Y2In2Ga (C2/m, #12) was studied in ML-r2SCAN, where its largest principal value of ω_p equals 3.29 eV.

K2Na3Br5 (C2/m) was studied in ML-r²SCAN+rVV10 shifted to the HSE06 gap, where its theoretical maximum power conversion efficiency of a 0.5 μm thick solar cell from direct absorption equals 0.0 %.

BaFeRh (Pnma, #62) was studied in ML-r2SCAN, where its lowest plasmon excitation energy equals 8.4 eV.

Within ML-r2SCAN, LaMgPt2Ga (I-4m2, #119) is found to have an ε″ (interband, 1.25 eV) of 24.3.

CuMnO3F (C2/m, #12) was studied in ML-r²SCAN+U, where its magnetisation μ_0M equals 0.261 T.

A magnesium vacancy defect in CaMg(NbO4)F (C2/c, #15) (under the most favorable growth conditions for the defect) was studied in ML-r²SCAN with HSE06 band edges (remark: further charges may be stable), where its defect formation energy at the valence band maximum (q = 0) equals 4.94 eV.

B2CoH (Amm2, #38) was studied in ML-r2SCAN, where its density of states at the Fermi level equals 0.185 per eV per atom.

Within ML-r²SCAN+rVV10, SrWO4(112) with an In4Sn3O12(001) overlayer is found to have a dipole potential step across the interface of 0.43 eV.